Machine-learning estimates, not calculations

Task: estimate the ML-predicted r2SCAN+rVV10 result for a cubic Nb$_{3}$Pt (100)/cubic Ca (110) stack.
Answer: W$_{sep}$ 2.33 J m-2

Task: estimate the ML-predicted r2SCAN+rVV10 result for an A15 Nb$_{3}$Te (111)/γ-Ni (100) stack.
Answer: W$_{sep}$ 3.81 J m-2

Q: What does ML-predicted r2SCAN+rVV10 give for a hexagonal Sr (0001)/hexagonal La (0001) stack?
A: The W$_{sep}$ is 1.18 J m-2.

Task: estimate the ML-predicted r2SCAN+rVV10 result for R3m MoS2(0001) on Cmcm InBr(010).
Answer: W$_{sep}$ 0.3 J m-2

Q: What does ML-predicted r2SCAN+rVV10 give for Fm-3m Ba2MgWO6(111) on P63/mmc MoS2(0001)?
A: The W$_{sep}$ is 0.53 J m-2.

Task: estimate the ML-predicted r2SCAN+rVV10 result for an orthorhombic LaOS (110)/hexagonal InN (10$\bar{1}$0) stack.
Answer: W$_{sep}$ 1.53 J m-2

Task: estimate the ML-predicted r2SCAN+rVV10 result for a hexagonal Nb$_{2}$GaC (0001)/cubic RbH (110) stack (remark: this method failed a lab check: work of separation).
Answer: W$_{sep}$ 1.09 J m-2

Task: estimate the ML-predicted r2SCAN+rVV10 result for Fm-3m ErSb(100) on Fd-3m ZnCr2O4(100) (remark: this method failed a lab check: work of separation).
Answer: W$_{sep}$ 2.07 J m-2

Task: estimate the ML-predicted r2SCAN+rVV10 result for Pm-3m CoAl(110) on P21/m Y2S3(10-1) (remark: this method failed a lab check: work of separation).
Answer: W$_{sep}$ 1.05 J m-2

Q: What does ML-predicted r2SCAN+rVV10 give for Ibam Ti6Ge5(010) on Im-3m Nb(110)?
A: The W$_{sep}$ is 3.75 J m-2.

Task: estimate the ML-predicted r2SCAN+rVV10 result for a CrB-type TaB (111)/hexagonal InN (10$\bar{1}$0) stack (remark: this method failed a lab check: work of separation).
Answer: W$_{sep}$ 3.18 J m-2

Task: estimate the ML-predicted r2SCAN+rVV10 result for Pnma PtSi(011) on P212121 BaGeO3(001) (remark: this method failed a lab check: work of separation).
Answer: W$_{sep}$ 1.42 J m-2

Task: estimate the ML-predicted r2SCAN+rVV10 result for a tetragonal TiGa$_{3}$ (112)/L12 VRh$_{3}$ (100) stack.
Answer: W$_{sep}$ 4.61 J m-2

Q: What does ML-predicted r2SCAN+rVV10 give for an orthorhombic PdSi (101)/cubic ZrIr$_{3}$ (100) stack?
A: The W$_{sep}$ is 4.4 J m-2.

Q: What does ML-predicted r2SCAN+rVV10 give for R-3 BaSnF6(01-12) on R-3c Ga2O3(10-11)?
A: The W$_{sep}$ is 1.08 J m-2.

Q: What does ML-predicted r2SCAN+rVV10 give for a rutile-type RuO$_{2}$ (101)/hexagonal Re (10$\bar{1}$0) stack?
A: The W$_{sep}$ is 3.88 J m-2.